# Approximate values from a learned model for materials that may not exist

| Compound | Space group | Case | Method | Remark | Result |
|---|---|---|---|---|---|
| AlInAs2 (100) [zincblende (110)]/ZnAs (010) stack, lattice match 2 | - | - | ML-r2SCAN+rVV10 with HSE06 band edges | - | VBM of AlInAs2 relative to ZnAs -0.4 eV |
| NaBr (110)/InGaAs2 (100) [zincblende (110)] stack | - | - | ML-r2SCAN+rVV10 with HSE06 band edges | - | VBM of NaBr relative to InGaAs2 -3.0 eV |
| LiLa7 | P-6m2 | - | ML-r2SCAN meta-GGA | - | shear modulus 13 GPa |
| glassy Si-Mg-Sr-O (cation ratio Si:Mg:Sr = 91:5:4) | - | - | ML-HSE06 hybrid DFT | a learned potential made the glass | estimated band gap E_g including band-tail states 5.8 eV |
| intermetallic Sr2CaIn2Bi4 | C2/m, No. 12 | - | ML-r2SCAN+rVV10 | - | free-carrier plasma frequency 3.1 eV |
| CuZn (110) on a MoO2 (−101) substrate | - | - | ML-r2SCAN+rVV10 | this method failed a lab check | work of interfacial separation per unit area 0.9 J m⁻² |
| InP/Zn0.5Mg0.5Te on InAs(001) | - | - | ML-HSE06 with spin–orbit coupling | this method failed a lab check | VBM of InP relative to Zn0.5Mg0.5Te 0.1 eV |
| InHfRuO6 (indium hafnium ruthenium oxide) | P-42m, No. 111 | - | ML-r2SCAN meta-GGA | - | estimated VBM–CBM gap 0.9 eV |
| Eu2RhCu4Si3 (europium rhodium copper silicide) | P-4m2, No. 115 | Si and Cu on each other's sites, charge: 0 | ML-r2SCAN meta-GGA | - | formation energy of a close antisite pair 0.3 eV |
| Rb2YPuS4 (rubidium yttrium plutonium sulfide) | P2/m, No. 10 | - | ML-r2SCAN+rVV10 | - | electron effective mass 11 m₀ |
| SrSn0.75Ge0.25O3/NaTa0.5Sb0.5O3 heterostructure on Ba0.5Pb0.5TiO3(001) | - | - | an ML model of a dielectric-dependent hybrid with spin–orbit coupling | this method failed a lab check | VBM of SrSn0.75Ge0.25O3 relative to NaTa0.5Sb0.5O3 0.1 eV |
| CaIn5O8 | F-43m | - | ML-r2SCAN meta-GGA | - | bulk modulus B_0 137 GPa |
| Os3Ta/a-Al2O3 interface, with 2 O/nm² at the interface | - | - | ML-r2SCAN meta-GGA | a learned potential made the glass; this method failed a lab check | effective work function 4.5 eV |
| ScTi15O32 | I-4m2 | - | ML-r2SCAN meta-GGA | - | formation energy -3.3 eV per atom |
| Cs3Rb3Ni2H10 (cesium rubidium nickel hydride) | P1, No. 1 | - | ML-r2SCAN meta-GGA | - | electronic dielectric constant 3.2 |
| Cl4 Cs2 I2 Mn1 | I4/mmm, No. 139 | - | ML-r2SCAN+rVV10 | - | formation energy -1.5 eV per atom |
| glassy Hf-Nb-O (cation ratio Hf:Nb = 96:4) | - | - | ML-r2SCAN+rVV10 | a learned potential made the glass | density (d) 9.3 g/cm3 |
| intermetallic Sr3Zn | P4/mmm, No. 123 | - | ML-r2SCAN+rVV10 | - | bulk modulus B_0 17 GPa |
| LiBaLaS3 (lithium barium lanthanum sulfide) | P-1, No. 2 | - | ML-r2SCAN+rVV10 | without LO-TO splitting | highest Γ-point phonon frequency 382 cm⁻¹ |
| K2SrCaNb2O8 | P-3m1 | (01-11) surface | ML-r2SCAN meta-GGA | - | ionization potential 5.1 eV |
| Ca3 Ce1 K3 O26 V14 | C222_1, No. 20 | - | ML-r2SCAN+U | - | electron effective mass 12 m₀ |
| glassy SiAlScON (34.5 at.% Si, 2.3 at.% Al, 1.1 at.% Sc, 37.9 at.% O and 24.2 at.% N) | - | - | ML-r2SCAN meta-GGA | a learned potential made the glass | estimated band gap E_g including band-tail states 3.3 eV |
| glassy aluminum silicon magnesium oxide (Al0.5Si0.27Mg0.23O1.52) | - | - | ML-r2SCAN meta-GGA | a learned potential made the glass | formation energy E_f -3.0 eV per atom |
| Sr3Sc4O9 (strontium scandium oxide) | R3, No. 146 | (10-11) face | ML-r2SCAN meta-GGA | - | ionization potential 5.1 eV |